# Surrogate-model predictions for real and hypothetical materials

Formula & Symmetry & Functional & Bulk modulus K [GPa] \\
\hline
Cd$_2$SiSn$_5$AsP$_7$ & P1 & ML-r²SCAN & 60 \\